Estimates, from a fitted model

ML-estimated hardness H [GPa]:
Sc6AsS5 is 5.2
TiMoMnNbTa is 6.9
Cu11Zr2Ge2Sb4As3 is 4.32
Nb5Cs3O14 (Pbam) is 5.6
Rb2Pt3CuSe6 is 1.59
LaAl0.61Si1.39 is 5.3
Cs3Se8 is 0.78
Yb2Te3Al6O21 is 14.6
NdCuIn2Se6 is 2.42
N0.9975Pt0.0025 is 0.400
Ga2CdSeS3 is 2.79
Nb2.65Ge1.35 is 9.9
CInTi3 is 6.9
Pt9V4Dy11 is 4.46
C2I13 is 0.75
Mn2.66Ni0.5Rh4.5C2 is 6.9
Bi2.84Sb0.08Pb0.02Te1.01Se1.73S0.32 is 0.92
Ca1.6Ba0.4Si (Pnma) is 2.26
TbRuGa2 is 5.3
TlLaSrS3 is 1.73
Pd2Cr2Lu is 3.92
Tl9TbSe6 is 0.83
InHg2AgSe4 is 0.76
Sr0.1Yb0.9Mg2Bi2 is 2.12